Estimates, from a fitted model

# ML-estimated enthalpy of formation [eV per atom]; ML-estimated melting temperature T_m [kelvin]; ML-estimated Debye temperature [kelvin]; ML-estimated mean atomic volume [Å³ per atom]
Na3AgI4 | -1.17 710 131 34.6
Zr0.8Hf0.2C0.91 (space group Fm-3m) | -1.08 3700 656 13.23
ruthenium oxide RuO4 | -0.64 320 199 15.60
As6Cu10O28S | -1.22 1200 382 12.07
HO3 | -0.03 230 270 10.99
Cu2HIO5 | -0.72 860 291 12.31
vanadium titanium phosphide V0.8Ti0.2P2 | -0.66 1600 687 13.85
N7PSr6Zn2 | -0.83 1500 352 17.88